Throughout this document, values are a machine-learned model's estimates of what the named functional would produce, not calculations or measurements. Some random noise has been added.

According to estimated r2SCAN+rVV10, the work of adhesion (energy per area to part the interface into relaxed surfaces, leaving the impurity where the energy is lower) for a layer of Pt(001) on a substrate of scheelite-type SrMoO4(112) with a sheet density of 4.6e14 Al atoms per cm² sandwiched between them (remark: this method failed a lab check: a work of adhesion's change between two substrates) equals 1.27 J/m².
Checked the estimated r2SCAN+rVV10 relaxed separation energy per unit area for the interface between Pt3Sn(111) and rhombohedral trifluoride-type AlF3(01-12) containing 6.9 H atoms per square nanometre (remark: this method failed a lab check: a work of adhesion's change between two substrates) and got 0.4 J/m2.
System: the W(110)-on-Fe2P-type Pd2Si(11-21) interface carrying B at 1.9 atoms per nm² (remark: not checked against measurements); functional: estimated r2SCAN; work of separation: about 3.3 J/m2.
Within the estimated r2SCAN approximation, the impurity-modified work of separation for the In(101)/B-ended TaB2(0001) (aluminium diboride structure) boundary decorated with N impurities at 1.1e15 cm⁻² (remark: not checked against measurements) takes the value 0.3 J/m².
With the estimated r2SCAN functional, the work of adhesion (energy per area to part the interface into relaxed surfaces, leaving the impurity where the energy is lower) for a film of Mo(110) on La2SiO5(100) (X1 oxyorthosilicate structure) with a sheet density of 8.6e14 S atoms per cm² at the interface (remark: not checked against measurements) works out to 0.4 J/m2.
Using estimated r2SCAN+rVV10, we find that the interfacial work of separation (both surfaces relaxed, impurity retained by the one that binds it more strongly) for the Ir(001)/zircon-type YVO4(100) boundary decorated with N impurities at 2.2e14 cm⁻² (remark: this method failed a lab check: a work of adhesion's change between two substrates) is 1.24 J/m².
In this work, the relaxed work of separation for a layer of Sb(0001) on a substrate of NiGe(011) (MnP structure) with H at a dose of 1.2e15 cm^-2 sandwiched between them (remark: this method has passed no lab check, and failed one on pairs that react) at the estimated r2SCAN+rVV10 level is 0.3 J/m2.
The value we adopt for the estimated r2SCAN+rVV10 relaxed interfacial work of separation of Ag(111)/ZrO2(-111) (baddeleyite structure) with O at a coverage of 1/4 ML between film and substrate (remark: this method failed a lab check: a work of adhesion's change between two substrates) is 1.13 J/m2.
With exchange and correlation described by estimated r2SCAN, the relaxed interfacial work of separation for W(110) on delafossite-type PtCoO2(11-20) with O at an areal density of 8.7 nm^-2 trapped beneath the film (remark: not checked against measurements) is 0.8 J/m².
The relaxed adhesion energy (work per area to split the interface, minimized over which surface keeps the impurity) for an overlayer of W(110) on N-ended tungsten carbide-type TaN(10-12) with an amount of S equivalent to 0.17 ML at the buried interface (remark: this method has passed no lab check, and failed one on pairs that react), according to estimated r2SCAN+rVV10, is about 2.78 J/m².
Based on estimated r2SCAN, the interfacial work of separation (both surfaces relaxed, impurity retained by the one that binds it more strongly) for the Au(001)/HfSiO4(100) (zircon structure) boundary decorated with B at 8.9 atoms per nm² (remark: not checked against measurements) is estimated at about 0.76 J/m2.
